Neither calculated nor measured, every value below is a machine-learned model's estimate of what the named method would find. Some random noise has been added.

With estimated r2SCAN+rVV10, the relaxed adhesion energy (work per area to split the interface, minimized over which surface keeps the impurity) for Sb(0001) on Mo-ended A15-type Mo3Si(001) with S at a dose of 5.3e14 cm^-2 trapped beneath the film (remark: this method has passed no lab check, and failed one on pairs that react) is about 0.3 J/m².
For reference, the estimated r2SCAN+rVV10 relaxed work of separation (cost per unit area of detaching the film, with the impurity on the more favourable face) for Pt(111) on delafossite-type PtCoO2(01-12) with 1.4e15 Al atoms per square centimetre where the two meet (remark: this method has passed no lab check, and failed one on pairs that react) is 3.8 J/m2.
System: one Cl atom in an interstitial position and the Nb-on-Si substitution side by side in Si (Fd-3m) (remark: all defects neutral); functional: estimated HSE06; pairwise binding energy: 3.1 eV.
For reference, the estimated r2SCAN interfacial segregation energy for S occupying one Si site at the interface of Si(111) with an overlayer of HfNi2Si2 (remark: an idealized interface) is -2.19 eV.
Entry for Cu(001) on SnO(001) (litharge structure) with Al at an areal density of 3.5 nm^-2 where the two meet (remark: not checked against measurements): estimated r2SCAN work of separation (relaxed separated slabs minus the joined interface, per unit area, with the impurity on its preferred side) = about 0.86 J/m2.
What does estimated HSE06 give for the pair binding energy (neutral charge states, negative if unbound) of the Si monovacancy directly beside Y occupying one Si site in HfSiO4 (I41/amd)? 0.34 eV.
Estimated r2SCAN | S occupying one Si site at the plane of contact between GdSi and SiGe(001) (remark: an idealized interface) | segregation energy per dopant atom | -6.79 eV
Within the estimated HSE06 approximation, the binding energy for one O atom in an interstitial position and an extra Au atom between lattice sites side by side in SiGe, ordered as zinc blende (the real alloy is random) (remark: all defects neutral) takes the value 0.8 eV.
